ML estimates for known or invented materials (not simulated directly)

Formula & Symmetry & Theory & Shear modulus [GPa] \\
\hline
Cs10Ge4MoS16 & Cm & ML-DFT-r2SCAN & 5 \\
K3NaGe4O6 & R3 & ML-DFT-r2SCAN & 22 \\